# Surrogate-model predictions for real and hypothetical materials (not calculations)

We ran ML-r2SCAN+rVV10 on amorphous Si56Zr24B20 oxynitride with 24% N (remark: a learned potential made the glass) and found that its ρ is 3.1 g/cc.

We ran ML-r2SCAN+rVV10 on NaNpCr3GeMoO11 in P-1, no. 2 and found that its average lattice thermal conductivity κL at room temperature without isotope scattering (Boltzmann transport equation, r2SCAN) is 7 W/m·K.

We ran ML-HSE06 on SiO2–Sc2O3 glass (74.2 mol% SiO2, 25.8 mol% Sc2O3) (remark: a learned potential made the glass) and found that its predicted band gap (tail states included) is 5.6 eV.

We ran ML-HSE06 on Sn2SiO4 in P2, no. 3 and found that its predicted band gap Eg is 2.4 eV.

When Ge6Bi2Sb4Se15 in P1, no. 1 is calculated with ML-r2SCAN+rVV10, the mean linear CTE at room temperature is 13 ×10⁻⁶ K⁻¹.

We ran ML-r²SCAN on the interface between VIr and Si(001) and found that its specific interfacial energy is 0.5 J m⁻².

When the (10-12) CaIr3Ge2 surface in P6/mmm, no. 191 is calculated with ML-r²SCAN, the electron work function is 4.5 eV.

We ran an ML model of a dielectric-dependent hybrid + spin-orbit coupling on the KSbO3/BaxPb1−xTiO3 (x = 0.5) interface, strained to Ba0.5Sr0.5TiO3 (001) (remark: this method failed a lab check) and found that its conduction band lineup (Ba0.5Pb0.5TiO3 measured from KSbO3) is 2.4 eV.